AgBeAlSe3 [Cm]
functional: ML-DFT (r2SCAN)
zero point energy: 40 meV/atom

W₃Al₁₀O₂₄ [#5]
functional: ML-DFT (r2SCAN)
zero point energy: 87 meV/atom

CuScSi [#62]
functional: ML-DFT (r2SCAN)
zero point energy: 41 meV/atom

Li3Nb2Al3Fe2O14 [P213]
functional: ML-DFT (r2SCAN)
zero point energy: 77 meV/atom

PdSn₃Cu₂YSr [#115]
functional: ML-DFT (r2SCAN)
zero point energy: 22 meV/atom

Ta₂CaBaO₇ [#71]
functional: ML-DFT (r2SCAN)
zero point energy: 61 meV/atom

PaInKCl₆ [#163]
functional: ML-r²SCAN+rVV10
zero point energy: 23 meV/atom

RuCoF₆ [#148]
functional: ML-r²SCAN+U
zero point energy: 56 meV/atom

NdCsP₂S₇ [#5]
functional: ML-DFT (r2SCAN)
zero point energy: 45 meV/atom

Al₄Sc₅ [#14]
functional: ML-DFT (r2SCAN)
zero point energy: 38 meV/atom

Mg2ScSbO6 [R3]
functional: ML-DFT (r2SCAN)
zero point energy: 73 meV/atom

SmCoC [P42/mmc]
functional: ML-DFT (r2SCAN)
zero point energy: 55 meV/atom